Machine-learning estimates, not calculations

Calculations on an Al3Sc(111)/LaGaO3(010) (orthorhombic perovskite type) stack with surrogate r2SCAN+rVV10 (remark: this method failed a lab check: a work of adhesion's change between two substrates) yield a work of separation of 2.62 J/m².
With surrogate r2SCAN+rVV10, we obtain for the hexagonal Re(0001)/rhombohedral Bi2Te2Se(0001) interface (remark: this method failed a lab check: work of separation) a work of separation of 1.47 J/m².
With surrogate r2SCAN+rVV10, we obtain for the orthorhombic AlGaN2(010) [wurtzite (10-10)]/trigonal La2O2S(01-11) interface a work of separation of 1.04 J/m².
Calculations on the cubic Al(110)/cubic PtIn2(110) interface with surrogate r2SCAN+rVV10 yield a work of separation of 1.87 J/m².
With surrogate r2SCAN+rVV10, we obtain for the cubic Ra(110)/cubic FeNi3(100) interface a work of separation of 1.96 J/m².
With surrogate r2SCAN+rVV10, we obtain for the cubic Nb3Ge(110)/cubic HoTe(100) interface a work of separation of 2.21 J/m².
Calculations on Fm-3m TaC(100) on Fm-3m KBr(100) with surrogate r2SCAN+rVV10 (remark: this method failed a lab check: work of separation) yield a work of separation of 0.44 J/m².
With surrogate r2SCAN+rVV10, we obtain for the monoclinic TaSe3(001)/cubic CdS(110) interface (remark: this method failed a lab check: work of separation) a work of separation of 0.34 J/m².